interface between molybdenum(110) and indium oxide (01−12) (corundum structure)
functional: ML-r²SCAN+rVV10 with HSE06 band edges
electron barrier: -0.64 eV

interface between rhodium(111) and SnO2-terminated barium stannate (001) (cubic perovskite type)
functional: ML-r²SCAN+rVV10 with HSE06 band edges
electron barrier: 0.33 eV

interface between rhodium(001) and tellurium dioxide (100) (paratellurite type)
functional: ML-r²SCAN+rVV10 with HSE06 band edges
electron barrier: 2.22 eV

interface between cobalt(0001) and magnesium tungstate (−111) (wolframite type)
functional: ML-r²SCAN+rVV10 with HSE06 band edges
electron barrier: 0.96 eV

interface between gold(111) and Hf-terminated strontium hafnate (101) (orthorhombic perovskite type)
functional: ML-r²SCAN+rVV10 with HSE06 band edges
electron barrier: 3.32 eV

interface between molybdenum(110) and gallium nitride (11−20) (wurtzite type)
functional: ML-r²SCAN+rVV10 with HSE06 band edges
electron barrier: 1.01 eV

interface between molybdenum(110) and gallium nitride (10−10) (wurtzite type)
functional: ML-r²SCAN+rVV10 with HSE06 band edges
electron barrier: 1.13 eV

interface between rhenium(0001) and strontium orthotitanate (001) (K2NiF4 type)
functional: ML-r²SCAN+rVV10 with HSE06 band edges
electron barrier: 0.31 eV

Pt(001) on HfGeO4(112) (scheelite structure)
functional: ML-r²SCAN+rVV10 with HSE06 band edges
electron barrier: 3.30 eV

interface between palladium(001) and aluminum nitride (11−20) (wurtzite type)
functional: ML-r²SCAN+rVV10 with HSE06 band edges
electron barrier: 3.46 eV

Li(110) on Al2O3(11−20) (corundum structure)
functional: ML-r²SCAN+rVV10 with HSE06 band edges
electron barrier: 2.28 eV

Pt3Sn(111) on Mg2SiO4(100) (olivine structure)
functional: ML-r²SCAN+rVV10 with HSE06 band edges
electron barrier: 3.89 eV

interface between platinum(001) and silica(001) (α-cristobalite structure)
functional: ML-r²SCAN+rVV10 with HSE06 band edges
electron barrier: 4.06 eV

interface between iridium(111) and magnesium gallate (001) (spinel type)
functional: ML-r²SCAN+rVV10 with HSE06 band edges
electron barrier: 2.08 eV

interface between cadmium(0001) and yttrium orthosilicate (001) (X2 oxyorthosilicate type)
functional: ML-r²SCAN+rVV10 with HSE06 band edges
electron barrier: 3.03 eV

interface between yttrium(0001) and Sr-terminated strontium hafnate (010) (orthorhombic perovskite type)
functional: ML-r²SCAN+rVV10 with HSE06 band edges
electron barrier: 1.03 eV